Machine-learning estimates, not calculations

cubic CoSi₂(111) deposited on cubic MgPd(100) was studied in estimated r²SCAN+rVV10, where its separation work equals 3.45 J/m2. Within estimated r²SCAN+rVV10, Pnma IrSi(101) on I4/mmm Mn2Au(001) is found to have a separation work of 3.55 J/m2. trigonal AgScSe₂(0001) deposited on rhombohedral Sr₂NBr(0001) was studied in estimated r²SCAN+rVV10, where its separation work equals 0.46 J/m2. trigonal CaO₂H₂(0001) deposited on rhombohedral MoS₂(0001) was studied in estimated r²SCAN+rVV10, where its separation work equals 0.27 J/m2.